- Cu4FeTiO6 (space group Cm): ML-HSE estimated bandgap 1.97 eV
- CsGa4O(OH)3F8 (space group P1): ML-HSE estimated bandgap 5.43 eV
- CaZn(CO3)2 (space group R-3, rhombohedral): ML-HSE estimated bandgap 6.25 eV
- ZnTh2N2 (space group I4/mmm, tetragonal): ML-HSE estimated bandgap 0.00 eV
- Be5Si2Sb6 (space group Cm, monoclinic): ML-HSE estimated bandgap 0.61 eV
- RbNdP4O12 (space group C2): ML-HSE (remark: 4f levels left out) estimated bandgap 7.48 eV
- YGaMoO6 (space group P21): ML-HSE estimated bandgap 3.65 eV
- AgCuHgSiS4 (space group I-4, tetragonal): ML-evGW0 estimated bandgap 1.19 eV